Estimated by a model fitted to DFT

At the estimated r²SCAN+rVV10 level, Fm-3m NaCl(100) on I-42m Cu2HgSiTe4(103) shows a work per unit area to separate the interface into two free surfaces of 0.25 J m-2. At the estimated r²SCAN+rVV10 level, Co2MnAl (100) [Fm-3m]/Cu3VSe4 (100) [P-43m] (remark: this method failed a lab check: work of separation) shows a work per unit area to separate the interface into two free surfaces of 1.92 J m-2. At the estimated r²SCAN+rVV10 level, Ti2O (0001) [P-3m1]/ZnCl2 (110) [Pna2_1] (remark: this method failed a lab check: work of separation) shows a work per unit area to separate the interface into two free surfaces of 1.78 J m-2. At the estimated r²SCAN+rVV10 level, TaO2 (100) [P4_2/mnm]/Zr2Se (010) [Pnnm] shows a work per unit area to separate the interface into two free surfaces of 2 J m-2. According to estimated r²SCAN+rVV10, Ta2C (0001) [P-3m1]/CuMnAs (001) [P4/nmm] has a work per unit area to separate the interface into two free surfaces of 4.54 J m-2. At the estimated r²SCAN+rVV10 level, Rh (001) on top of Mo2B (101) (remark: this method has passed no lab check, and failed one on pairs that react) shows a reversible work per unit area to separate the interface into two free surfaces of 5.65 J m-2. According to estimated r²SCAN+rVV10, Ru (0001) on top of MgWO4 (−111) (remark: this method failed a lab check: a work of adhesion's change between two substrates) has a reversible work per unit area to separate the interface into two free surfaces of 1.28 J m-2. According to estimated r²SCAN+rVV10, TbHg (110) [Pm-3m]/ScAlO3 (001) [Pnma] (remark: this method failed a lab check: work of separation) has a work per unit area to separate the interface into two free surfaces of 1.94 J m-2. At the estimated r²SCAN+rVV10 level, MnPt (001) [P4/mmm]/CuAl (001) [C2/m] shows a work per unit area to separate the interface into two free surfaces of 3.66 J m-2. At the estimated r²SCAN+rVV10 level, Zr (0001) [P6_3/mmc]/HfSe3 (001) [P2_1/m] (remark: this method failed a lab check: work of separation) shows a work per unit area to separate the interface into two free surfaces of 2.43 J m-2. According to estimated r²SCAN+rVV10, TiC (100) [Fm-3m]/CaPtF6 (11-20) [R-3] (remark: this method failed a lab check: work of separation) has a work per unit area to separate the interface into two free surfaces of 1.61 J m-2. According to estimated r²SCAN+rVV10, P63/mmc PdTe(0001) on Fm-3m Cu(110) has a work per unit area to separate the interface into two free surfaces of 2.82 J m-2. According to estimated r²SCAN+rVV10, PbS (100) [Fm-3m]/BaHfN2 (001) [P4/nmm] has a work per unit area to separate the interface into two free surfaces of 0.98 J m-2. According to estimated r²SCAN+rVV10, AuZn (100) [Pm-3m]/Ag2O (100) [Pn-3m] (remark: this method failed a lab check: work of separation) has a work per unit area to separate the interface into two free surfaces of 2.84 J m-2. At the estimated r²SCAN+rVV10 level, TbNiSb (110) [F-43m]/LaTaO4 (001) [P2_1/c] shows a work per unit area to separate the interface into two free surfaces of 1.13 J m-2. At the estimated r²SCAN+rVV10 level, YCuO2 (10-10) [P6_3/mmc]/K2PtS2 (001) [Immm] shows a work per unit area to separate the interface into two free surfaces of 0.36 J m-2. According to estimated r²SCAN+rVV10, Fm-3m SrCl2(111) on Fm-3m PbS(100) has a work per unit area to separate the interface into two free surfaces of 0.31 J m-2. According to estimated r²SCAN+rVV10, La (111) [Fm-3m]/ErMg (100) [Pm-3m] has a work per unit area to separate the interface into two free surfaces of 1.88 J m-2. At the estimated r²SCAN+rVV10 level, P63/mmc Zr(0001) on P-6m2 LiPd(0001) shows a work per unit area to separate the interface into two free surfaces of 4.07 J m-2. According to estimated r²SCAN+rVV10, P-4m2 InGaSb2(100) [zincblende (110)] on P42/mnm MnO2(110) has a work per unit area to separate the interface into two free surfaces of 1.47 J m-2. At the estimated r²SCAN+rVV10 level, LiZn (100) [Fd-3m]/PbSe (100) [Fm-3m] (remark: this method failed a lab check: work of separation) shows a work per unit area to separate the interface into two free surfaces of 1 J m-2. At the estimated r²SCAN+rVV10 level, CoGe (001) [C2/m]/Si (111) [Fd-3m] (remark: this method failed a lab check: work of separation) shows a work per unit area to separate the interface into two free surfaces of 3.37 J m-2. At the estimated r²SCAN+rVV10 level, W (110) [Im-3m]/Ta6S (10-1) [C2/c] shows a work per unit area to separate the interface into two free surfaces of 4.79 J m-2. At the estimated r²SCAN+rVV10 level, P63/mmc Pt2Si3(10-10) on P43212 Cu2S(101) (remark: this method failed a lab check: work of separation) shows a work per unit area to separate the interface into two free surfaces of 1.61 J m-2. According to estimated r²SCAN+rVV10, CuAu3 (111) [Pm-3m]/V3B4 (001) [Immm] has a work per unit area to separate the interface into two free surfaces of 3.58 J m-2. At the estimated r²SCAN+rVV10 level, Li (110) [Im-3m]/NbB (111) [Cmcm] shows a work per unit area to separate the interface into two free surfaces of 2.22 J m-2. At the estimated r²SCAN+rVV10 level, NdPt2 (110) [Fd-3m]/BiOF (001) [P4/nmm] (remark: this method failed a lab check: work of separation) shows a work per unit area to separate the interface into two free surfaces of 1.35 J m-2. At the estimated r²SCAN+rVV10 level, VB (010) [Cmcm]/CaMg2As2 (0001) [P-3m1] (remark: this method failed a lab check: work of separation) shows a work per unit area to separate the interface into two free surfaces of 1.75 J m-2. At the estimated r²SCAN+rVV10 level, CuNbO3 (110) [C2/m]/NaI (100) [Fm-3m] shows a work per unit area to separate the interface into two free surfaces of 0.56 J m-2. According to estimated r²SCAN+rVV10, Zr(0001) on ScN(001) (rock salt structure) (remark: this method failed its lab check) has a reversible work per unit area to separate the interface into two free surfaces of 2.27 J m-2. At the estimated r²SCAN+rVV10 level, IrGe4 (0001) [P3_121]/ScS (100) [Fm-3m] shows a work per unit area to separate the interface into two free surfaces of 1.52 J m-2. At the estimated r²SCAN+rVV10 level, C (100) [Fd-3m]/AlAs (100) [F-43m] shows a work per unit area to separate the interface into two free surfaces of 2.76 J m-2.